{"formula": "Rb2MgTiSn2Cl12", "sg": "P-1, triclinic", "xc": "ML-r²SCAN+rVV10", "hole mass [m_e]": 2.24}
{"formula": "ordered W0.5Mo0.5Te0.5Se1.5", "sg": "Pmn2_1, orthorhombic", "xc": "ML-r²SCAN+rVV10", "hole mass [m_e]": 1.00}
{"formula": "Be(NO3)2·4H2O", "sg": "I-42d, tetragonal", "xc": "ML-r²SCAN+rVV10", "hole mass [m_e]": 23.7}
{"formula": "RbNa2CdBiCl8", "sg": "P-1, triclinic", "xc": "ML-r²SCAN+rVV10", "hole mass [m_e]": 5.5}
{"formula": "NaTl2VCl6", "sg": "C2/m, monoclinic", "xc": "ML-r²SCAN+U+rVV10", "hole mass [m_e]": 6.9}
{"formula": "Co2Sn(Cu2O7)2", "sg": "C2/c, monoclinic", "xc": "ML-r²SCAN+U", "hole mass [m_e]": 4.0}
{"formula": "C8H8Cd2O16", "sg": "P21/c", "xc": "ML-r²SCAN+rVV10", "hole mass [m_e]": 5.2}
{"formula": "Ca3Sn2GeP6", "sg": "I-42d", "xc": "ML-HSE06 with spin-orbit coupling where it matters, averaged at 300 K, over all directions", "mean hole mass in HSE06 [mₑ]": 0.56}
{"formula": "Ba2Ni(PO4)2", "sg": "C2/m, monoclinic", "xc": "ML-DFT (r2SCAN)", "hole mass [m_e]": 10.0}
{"formula": "Ba2CaBeO4", "sg": "P2_1/c, monoclinic", "xc": "ML-r²SCAN+rVV10", "hole mass [m_e]": 3.6}
{"formula": "PoTe2PtO8", "sg": "P-3m1, trigonal", "xc": "ML-r²SCAN, averaged at 300 K, over all directions", "mean hole mass [mₑ]": 2.58}
{"formula": "C12H15ClOS", "sg": "P-1", "xc": "ML-r²SCAN+rVV10", "hole mass [m_e]": 9.4}
{"formula": "Yb2Nd4GeC2O15", "sg": "Cmcm, orthorhombic", "xc": "ML-r²SCAN+rVV10", "hole mass [m_e]": 8.3}
{"formula": "FrLi(HF2)2", "sg": "I222, orthorhombic", "xc": "ML-DFT (r2SCAN)", "hole mass [m_e]": 10.1}
{"formula": "S11H10Ta2O3", "sg": "P2_1/m, monoclinic", "xc": "ML-r²SCAN+rVV10", "hole mass [m_e]": 4.5}
{"formula": "RbOsH2Br8", "sg": "P-1, triclinic", "xc": "ML-r²SCAN+rVV10", "hole mass [m_e]": 3.18}
{"formula": "MgNi3CoO6", "sg": "C2, monoclinic", "xc": "ML-r²SCAN+U", "hole mass [m_e]": 2.60}
{"formula": "Tl6PbCl8", "sg": "R-3, rhombohedral", "xc": "ML-r²SCAN+rVV10", "hole mass [m_e]": 2.33}
{"formula": "K3GaAs2", "sg": "Ibam", "xc": "ML-r²SCAN+rVV10", "hole mass [m_e]": 2.03}
{"formula": "Sr3Sc6Ga8As4O34", "sg": "P21/c", "xc": "ML-DFT (r2SCAN)", "hole mass [m_e]": 8.0}
{"formula": "Ag2CdSnO4", "sg": "P2/m, monoclinic", "xc": "ML-DFT (r2SCAN)", "hole mass [m_e]": 1.18}
{"formula": "C11H9Cl2P3O4", "sg": "P-1, triclinic", "xc": "ML-r²SCAN+rVV10", "hole mass [m_e]": 8.6}
{"formula": "Sr4Ca8Zr3Si9O36", "sg": "P2_1/c, monoclinic", "xc": "ML-DFT (r2SCAN)", "hole mass [m_e]": 10.4}
{"formula": "Tl2CdBr8", "sg": "C2/m, monoclinic", "xc": "ML-r²SCAN+rVV10", "hole mass [m_e]": 2.11}
{"formula": "LiLaNdSbO6", "sg": "Cc", "xc": "ML-DFT (r2SCAN)", "hole mass [m_e]": 4.0}
{"formula": "CsRb2KI4", "sg": "P2/m", "xc": "ML-r²SCAN+rVV10", "hole mass [m_e]": 2.75}
{"formula": "CdIn2Te2Se2", "sg": "P1", "xc": "ML-r²SCAN+rVV10", "hole mass [m_e]": 0.51}
{"formula": "C13H11NOS", "sg": "P2_1, monoclinic", "xc": "ML-r²SCAN+rVV10", "hole mass [m_e]": 8.1}
{"formula": "AgNpCl6", "sg": "C2/m, monoclinic", "xc": "ML-r²SCAN+rVV10", "hole mass [m_e]": 2.05}
{"formula": "Ba2TiS4", "sg": "Pna2_1, orthorhombic", "xc": "ML-DFT (r2SCAN)", "hole mass [m_e]": 2.49}
{"formula": "CsZn2H5", "sg": "P4_132, cubic", "xc": "ML-DFT (r2SCAN)", "hole mass [m_e]": 1.50}
{"formula": "FrBe6Zn4As7", "sg": "P-42m", "xc": "ML-DFT (r2SCAN)", "hole mass [m_e]": 0.41}